## Li5In5Sn2Pt3O20 [I4mm], temperature: 300
ML-DFT-r2SCAN results
average lattice thermal conductivity κL at room temperature without isotope scattering (Boltzmann transport equation, r2SCAN): 7 W/(m·K)

## Si-Al-Y-O-N glass (cation ratio Si:Al:Y = 59:35:6, N/(N+O) = 0.06)
ML-r2SCAN with HSE06's shift results
remark: a learned potential made the glass; this method failed a lab check
estimated Tauc optical gap: 6.2 eV